Learned estimates of DFT results for known or invented materials (not simulated directly).

Crystal; Symmetry; System; Method; Result
Ta5Te6PdSe5; Pbam; -; ML-r2SCAN+rVV10; v_l 2.8 km/s
Cd3Mn2Te5; I-4m2; -; ML-r2SCAN+rVV10; electron DOS effective mass 0.21 mₑ
Ni3Al7; Im-3m; (111) surface; ML-DFT (r2SCAN); directionally averaged tensile surface stress 0.9 N/m
YTm7; P-6m2, No. 187; -; ML-DFT (r2SCAN); reflectivity at 450 nm 55 %
LaSb3Se6; P21/m, No. 11; -; ML-r2SCAN + spin-orbit coupling; r2SCAN-calculated gap including spin-orbit effects 0.8 eV
AlNi2O4; C2/c, No. 15; -; ML-r2SCAN+U; fractional change in magnetic moment per fractional change in volume 0.3
ZrPO; Immm, No. 71; -; ML-DFT (r2SCAN); ρλ along the worst axis 268 ×10⁻¹⁶ Ω m²
CePdIn; P63/mmc, No. 194; -; ML-DFT (r2SCAN); electrical resistivity times electron MFP 18 ×10⁻¹⁶ Ω m²